# ML estimates

| formula | space group | method | result |
|---|---|---|---|
| RhRuIn4Mn5Sc5 | P3m1 | ML-DFT-r2SCAN | resistivity times mean free path along worst axis 58 ×10⁻¹⁶ Ω m² |
| Au5Rh | Cmmm | ML-DFT-r2SCAN | cohesive energy with spin-orbit coupling 3.81 eV/atom |
| Nb2Sn3La2Sr4O18 | R-3m | ML-DFT-r2SCAN | hole mass (in the ab plane) 2.38 m_e |
| LaZn (110) [Pm-3m]/Bi2Al4O9 (010) [Pbam] interface, lattice match 2 | - | ML-r2SCAN+rVV10 | shortest distance across 2.11 Å |